Estimated by a model fitted to DFT

crystal  method  remark  work of separation [J/m^2]
tetragonal ZrSiS(001) on orthorhombic Ba2ZnBi2(010)  ML-r2SCAN+rVV10  this method failed a lab check: work of separation  0.67
orthorhombic Ba5Sb4(100) on cubic PbTiO3(100)  ML-r2SCAN+rVV10  -  1.22
tetragonal SrWO4(001) on rhombohedral Ga2O3(10-11)  ML-r2SCAN+rVV10  -  1.04
half-Heusler TaRuSb(110) on monoclinic As2Se3(010)  ML-r2SCAN+rVV10  -  1.35
Fm-3m NiSi2(111) on P3121 GaPO4(0001)  ML-r2SCAN+rVV10  this method failed a lab check: work of separation  1.55
L12 ScRh3(111) on rhombohedral Ti5Al2C3(0001)  ML-r2SCAN+rVV10  -  4.96
R-3m LiCoO2(10-14) on P42/nmc HfO2(001)  ML-r2SCAN+rVV10  -  1.07
orthorhombic Y3Ge5(001) on TaN(10-10) [P-6m2]  ML-r2SCAN+rVV10  -  1.42
cubic TmMg(110) on cubic TaN(100)  ML-r2SCAN+rVV10  -  2.73
Fe(110)/anti-rutile-type Ti2N(110) stack  ML-r2SCAN+rVV10  this method has passed no lab check, and failed one on pairs that react  3.93
cubic ZrB12(110) on orthorhombic Cu2GeTe3(010)  ML-r2SCAN+rVV10  -  1.54
antifluorite Rh2P(100) on trigonal CaCd2As2(0001)  ML-r2SCAN+rVV10  this method failed a lab check: work of separation  2.32
orthorhombic Ag2O3(110) on monoclinic Bi2Se3O10(100)  ML-r2SCAN+rVV10  -  0.66
I4/mmm ZrAl3(001) on I4/mmm In(101)  ML-r2SCAN+rVV10  -  1.68
half-Heusler ZrCoBi(110) on tetragonal Ba2ZrO4(001)  ML-r2SCAN+rVV10  -  1.34
rhombohedral RbTbS2(10-14) on orthorhombic BaZnF4(010)  ML-r2SCAN+rVV10  -  0.62
Pm-3m FeRh(110) on R-3 CaSnO3(01-12)  ML-r2SCAN+rVV10  this method failed a lab check: work of separation  2.08
rhombohedral Sb2TeSe2(0001) on tetragonal Bi2O2Se(112)  ML-r2SCAN+rVV10  -  0.34
Pm-3m YAg(110) on Fm-3m Au(111)  ML-r2SCAN+rVV10  -  2.88
fcc Cu(111) on cubic MgPd(100)  ML-r2SCAN+rVV10  -  3.13
bcc Na(100) on C40 NbGe2(0001)  ML-r2SCAN+rVV10  -  1.03
tetragonal FeNi(101) on trigonal BaSb2O6(11-20)  ML-r2SCAN+rVV10  this method failed a lab check: work of separation  2.8
C15 HfMo2(110) on rock-salt LiI(110)  ML-r2SCAN+rVV10  this method failed a lab check: work of separation  1.01
CuPd(110) on Al-ended Ti2AlN(0001) (211 MAX structure)  ML-r2SCAN+rVV10  this method has passed no lab check, and failed one on pairs that react  4.01